# ML estimates for real and hypothetical materials

Calculations on ZnSnWO6 [P-31c] with ML-r2SCAN meta-GGA yield an effective mass (holes) of 2.69 m₀.
Calculations on RbBr5 [Cm] with ML-r²SCAN+rVV10 yield an effective mass (holes) of 1.55 m₀.